Estimates, from a fitted model

Table. ML-estimated volume per atom [Å³].
Na3WS3BrO: 24.4
Rb<sub>3</sub>CS<sub>2.82</sub>Se<sub>0.18</sub>F: 27.4
Cs2PdO2: 21.7
As<sub>8</sub>Se<sub>0.05</sub>S<sub>8.05</sub>: 25.2
Mn<sub>2</sub>H<sub>18</sub>C<sub>10</sub>N<sub>4</sub>O<sub>15</sub>: 10.40
KAgS: 24.4
NdBSe<sub>3</sub>: 22.9
Cu<sub>5</sub>TlP: 14.34